Neural-network predictions for possibly hypothetical materials.

At the ML-DFT-r2SCAN level, HoRh2 (Fd-3m) shows an imaginary part of the interband dielectric function at 5 eV of 7.21.
According to ML-DFT-r2SCAN, La2Pt9Zn (Cmmm) has an imaginary part of the interband dielectric function at 5 eV of 7.06.
According to ML-r2SCAN+rVV10, Sr2Zn (I4/mmm, tetragonal) has an imaginary part of the interband dielectric function at 5 eV of 2.79.
At the ML-DFT-r2SCAN level, ZrZn5 (Cmcm) shows an imaginary part of the interband dielectric function at 5 eV of 10.1.
At the ML-DFT-r2SCAN level, CaPt5Au2 (Fmmm, orthorhombic) shows an imaginary part of the interband dielectric function at 5 eV of 5.54.
According to ML-DFT-r2SCAN, YSc2AlCo21B10 (Ima2, orthorhombic) has an imaginary part of the interband dielectric function at 5 eV of 8.33.
According to ML-DFT-r2SCAN, Mg5Cu10Si16 (F-43m) has an imaginary part of the interband dielectric function at 5 eV of 8.5.
At the ML-DFT-r2SCAN level, IrAg2Ca5 (Pbam, orthorhombic) shows an imaginary part of the interband dielectric function at 5 eV of 3.19.
At the ML-DFT-r2SCAN level, Hf4RhN2 (Cmcm) shows an imaginary part of the interband dielectric function at 5 eV of 8.27.
At the ML-DFT-r2SCAN level, Ta5GaSn2 (I4/mcm, tetragonal) shows an imaginary part of the interband dielectric function at 5 eV of 11.4.
At the ML-DFT-r2SCAN level, Mg2Zn2Cu (P4/mbm, tetragonal) shows an imaginary part of the interband dielectric function at 5 eV of 2.18.
At the ML-DFT-r2SCAN level, Sc2AsAu4Al (R-3m, rhombohedral) shows an imaginary part of the interband dielectric function at 5 eV of 7.69.
According to ML-DFT-r2SCAN, Ca2CuGe3 (Fmmm, orthorhombic) has an imaginary part of the interband dielectric function at 5 eV of 7.18.
At the ML-DFT-r2SCAN level, PrGa3 (R-3m) shows an imaginary part of the interband dielectric function at 5 eV of 7.61.
According to ML-DFT-r2SCAN, ZrCu3Al2 (P6/mmm, hexagonal) has an imaginary part of the interband dielectric function at 5 eV of 9.7.
At the ML-DFT-r2SCAN level, Ni6AlLa2 (P6/mmm) shows an imaginary part of the interband dielectric function at 5 eV of 6.49.
According to ML-DFT-r2SCAN, ScPtAuIn (F-43m) has an imaginary part of the interband dielectric function at 5 eV of 9.2.
According to ML-DFT-r2SCAN, TeGa13 (Fm-3c) has an imaginary part of the interband dielectric function at 5 eV of 3.27.
At the ML-DFT-r2SCAN level, HfFe5Nb6 (Immm) shows an imaginary part of the interband dielectric function at 5 eV of 12.9.
At the ML-DFT-r2SCAN level, Ru4AuZn2Sn (P4/mmm, tetragonal) shows an imaginary part of the interband dielectric function at 5 eV of 6.81.
At the ML-DFT-r2SCAN level, HfTa4Nb2 (Ama2, orthorhombic) shows an imaginary part of the interband dielectric function at 5 eV of 12.5.
According to ML-DFT-r2SCAN, BaCu9Ge2 (P1, triclinic) has an imaginary part of the interband dielectric function at 5 eV of 5.98.
According to ML-DFT-r2SCAN, MnNiSb2 (P-3m1, trigonal) has an imaginary part of the interband dielectric function at 5 eV of 8.26.
According to ML-DFT-r2SCAN, Y3Ir5Rh4W6 (P4/mmm, tetragonal) has an imaginary part of the interband dielectric function at 5 eV of 12.4.